Properties predicted by machine learning (not first-principles results).

When a zinc telluride/CdSTe (Te content 87.5%) heterostructure, pseudomorphic on CdTe(110) is calculated with ML-HSE06 + SOC, the predicted bandgap of the second layer is 1.1 eV.

When Cs4Li2GaHg2F13 (P21) is calculated with ML-r2SCAN shifted to the HSE06 gap, the long-wavelength birefringence is 0.010.